Values estimated by a neural network for materials that may not exist (not first-principles results)

compound; symmetry; method; longitudinal sound speed [km/s]
Sc16Nb14CoCu3P32; P3m1; ML-r²SCAN; 7.03
Sr3Sc2Te2S4; P3; ML-r2SCAN+rVV10; 4.51
Na2HfMo3O12; C2/c; ML-r²SCAN; 4.43
GeRhAuP2; P4/nmm; ML-r²SCAN; 4.72
KEuVO4; Pm; ML-r2SCAN+rVV10; 4.52
Y3ZnAl3B2; P-62m; ML-r²SCAN; 6.45
scandium tantalate; P2/c; ML-r²SCAN; 6.61
Ba4CdSnPd4; Pmmm; ML-r²SCAN; 2.94
ThGeS; I4/mmm; ML-r²SCAN; 4.77
CaAl13; Fm-3c; ML-r²SCAN; 6.80
Rh3Gd2Ga2; C2/m; ML-r²SCAN; 4.18
Sc2Ti3Rh2; R3m; ML-r²SCAN; 5.61